Formula	Space group	System	Theory	Work function φ [eV]
BaCaLaYb	P2/m	(001) face	ML-r2SCAN+rVV10	2.48
Fe5Si4	I4/m	(231) surface	ML-r²SCAN	4.65
Ru2ThZr	Fm-3m	(100) face	ML-r²SCAN	3.19
Zr2CuZn	Fm-3m	(110) surface	ML-r²SCAN	3.96
PdSc3Y2	Cmmm	(110) face	ML-r²SCAN	3.09
B2Nb3	P4/mbm	(111) face	ML-r2SCAN+rVV10	4.32
ZrPt2In2	P-3m1	(01-11) surface	ML-r2SCAN+rVV10	4.20
FSiY	P4/nmm	(100) face	ML-r²SCAN	3.27
BaIn2Ge2	I4/mmm	(110) surface	ML-r²SCAN	3.49
Ag2O2Te	P-1	(100) face	ML-r²SCAN	4.66
Y5Zr3Si6Ag2Ru10	Pmma	(001) surface	ML-r²SCAN	3.35
NiTi7	Immm	(013) face	ML-r²SCAN	3.69
Te7Zr3	Pmmn	(021) face	ML-r2SCAN+rVV10	4.98
BaSb2Zn2	P-3m1	(02-21) face	ML-r²SCAN	3.56
B2Mn4Si	C2/m	(101) face	ML-r²SCAN	4.62
C2Ge2Mo2Ta	P63/mmc	(0001) face	ML-r²SCAN	5.59
Ca6Pt2Ag	Immm	(123) surface	ML-r²SCAN	2.89
FePt2Zn	P4/mmm	(001) face	ML-r²SCAN	4.04
Co3FeHf4	I4/mmm	(001) face	ML-r²SCAN	3.90
Fe3Sn2	Pnma	(210) face	ML-r²SCAN	4.43
Cr7Ga2Ge2	P4mm	(110) surface	ML-r²SCAN	4.48
N4NaZr3	Cmmm	(100) face	ML-r²SCAN	2.12
Ra2Sn	Fm-3m	(211) face	ML-r²SCAN	2.31
Pr2InGe2	P4/mbm	(211) surface	ML-r²SCAN	3.56
H2PdRb6	C2/m	(001) face	ML-r²SCAN	2.15
AsCo2Mn	Cmcm	(010) face	ML-r²SCAN	4.18
Co8FeZr3	R3m	(01-11) face	ML-r²SCAN	3.97
CoAl2Si	P-3c1	(0001) surface	ML-r²SCAN	4.20
AuSn2	Cmce	(001) face	ML-r²SCAN	4.38
Ga2Si2Y	I4/mmm	(103) face	ML-r²SCAN	4.14
F2Ru3Sc	P-3m1	(01-14) face	ML-r²SCAN	4.26
Ga4IrZr4	C2/m	(40-3) face	ML-r²SCAN	4.19